Values estimated by a neural network for possibly hypothetical materials (not calculations):

(10-15)-oriented calcium zinc oxysulfide surface (space group P63mc) by ML-r2SCAN meta-GGA -> isotropic surface stress f (tensile positive) 0.0 N/m
NbTi2N2 (space group R-3m) by ML-r2SCAN meta-GGA -> ratio of bulk to shear moduli (K/G) 1.9
WBaSeO6 (space group P-31c), at 300 kelvin by ML-r2SCAN meta-GGA -> median velocity of the phonons responsible for heat conduction 2.1 km s⁻¹
(100)-oriented Cu2Ca4BaC4 surface (space group P4/ncc) by ML-r2SCAN meta-GGA -> isotropic surface stress f (tensile positive) 0.4 N/m
ScBi2Li3S6 (space group C2/m) by ML-r2SCAN+rVV10 -> predicted dE_g^dir/d ln V 1.8 eV
Nb2Ba2O7 (space group Cmc21), substitutional Cl on the O site (ClO) by ML-HSE06 hybrid DFT (remark: further charges may be stable) -> (0/+) charge transition level below the CBM 0.6 eV
SrMgH4 (space group Cmcm), (001) surface, from the bulk band edges by ML-r2SCAN meta-GGA -> EA 1.8 eV
ScCaI6 (space group Cc) by ML-r2SCAN+rVV10 -> net magnetization 0.00 μB/atom
BiInPd2Hf2 (space group I-42d) by ML-r2SCAN meta-GGA -> total intensity of the IR-active modes 933 km/mol
Sn3Ag2CuSe4S4 (space group Immm) by ML-HSE06 hybrid DFT -> mass per unit volume 5.6 g/cm3
MgBiTe2 (space group Pnma) by ML-HSE06+D3 -> net magnetization 0.00 μB/atom
Bi2Rb3Br9 (space group P-3m1) by ML-r2SCAN+rVV10 -> energy separation between the two lowest conduction bands 0.3 eV